Estimated by a model fitted to DFT

compound, method, remark, work of separation [J/m²]
film of Cu(001) on YB-terminated YB2(11−21), estimated r2SCAN+rVV10, "this method has passed no lab check, and failed one on pairs that react", 2.82
LaMg3(110) grown on Pd4S(100), estimated r2SCAN+rVV10, -, 3.62
Mo(111) grown on InSb(111)A, estimated r2SCAN+rVV10, this method failed a lab check: work of separation, 2.84
CdZnTe2(001) [zincblende (100)] grown on BaF2(110), estimated r2SCAN+rVV10, -, 0.47
R-3m MoB2(10-11) on Immm Nb3B4(001), estimated r2SCAN+rVV10, -, 4.7
Nb2O5(100) grown on WSe2(0001), estimated r2SCAN+rVV10, -, 0.38
ThSe(100) grown on NdOCl(001), estimated r2SCAN+rVV10, this method failed a lab check: work of separation, 0.86
film of Ag(111) on Mo-terminated MoB2(0001), estimated r2SCAN+rVV10, "this method has passed no lab check, and failed one on pairs that react", 3.04
Pd16S7(110) grown on LuIr2(110), estimated r2SCAN+rVV10, -, 3.6
Pm-3m SrMg(100) on P-62m SrP(10-10), estimated r2SCAN+rVV10, this method failed a lab check: work of separation, 1.27
R-3m Ba2NF(10-14) on Fm-3m Li2Te(111), estimated r2SCAN+rVV10, -, 0.71
MgMoN2(10-10) grown on Cu2O(111), estimated r2SCAN+rVV10, -, 1.61
film of Mg(0001) on Si-terminated Mo5Si3(110), estimated r2SCAN+rVV10, "this method has passed no lab check, and failed one on pairs that react", 1.75
PrMg(111) grown on tetragonal MoO2(101), estimated r2SCAN+rVV10, -, 3.36
Ru5Si3(010) grown on LaCuOS(001), estimated r2SCAN+rVV10, this method failed a lab check: work of separation, 2.68
F-43m HfPdSn(110) on Pm-3m KMgH3(110), estimated r2SCAN+rVV10, -, 1.72